Surrogate-model predictions

crystal & symmetry & case & theory & result \\
\hline
polar orthorhombic HfO2 & - & complex of a single Co interstitial and the Si_Hf substitutional defect at nearest-neighbour separation & ML-estimated HSE06 & binding energy (positive if they attract) (between neutral defects) 1.23 eV \\
θ-Al2O3 & - & nearest-neighbour pair of one H atom in an interstitial position and C substituting for Al & ML-HSE06 & association energy for C_Al(+1) + H_i(+1) → C_Al–H_i(+2) 0.62 eV \\
4H-SiC & P63mc & F_C-Cr_i pair & surrogate HSE06 & equilibrium binding energy at the conduction band's bottom 2.63 eV \\